CaGa2Te2O2 (space group Cccm, No. 66) / ML-r2SCAN + spin-orbit coupling / bandgap (r2SCAN, SOC included): 1.66 eV
TlNa2LiBr4 (space group Cmcm, No. 63) / ML-r2SCAN + spin-orbit coupling / bandgap (r2SCAN, SOC included): 4.07 eV
BaSrNp4Si2O16 (space group F222, No. 22) / ML-r2SCAN + spin-orbit coupling / bandgap (r2SCAN, SOC included): 0.96 eV
BaAg2Nb2S7 (space group Imm2) / ML-r2SCAN + spin-orbit coupling / bandgap (r2SCAN, SOC included): 0.47 eV
BaNa2Ca3W2O11 (space group Amm2, No. 38) / ML-r2SCAN + spin-orbit coupling / bandgap (r2SCAN, SOC included): 3.52 eV
chursinite (Hg3AsO4) / ML-r2SCAN + spin-orbit coupling / bandgap (r2SCAN, SOC included): 1.31 eV
Zn2BeGeS4 (space group I-42m, No. 121) / ML-r2SCAN + spin-orbit coupling / bandgap (r2SCAN, SOC included): 1.11 eV
Al2PoGe6Se17 (space group I-4m2, No. 119) / ML-r2SCAN + spin-orbit coupling / bandgap (r2SCAN, SOC included): 1.36 eV